Rough figures, taken from calculations and perturbed at random

According to approximate HSE06, a defect pair of a Mg-on-Zr substitution and a Ga-on-Zr substitution (Mg<sub>Zr</sub>–Ga<sub>Zr</sub>) in baddeleyite (zirconia) (remark: the host may rearrange around Ga_Zr–Mg_Zr(0); the host may rearrange around Ga_Zr–Mg_Zr(-1)) has a transition level above valence band (0/-1) of 1.05 eV. According to approximate HSE06, B on Mg's site next to a vacancy of Mg in MgO in Fm-3m has a transition level above valence band (+1/0) of 0.14 eV.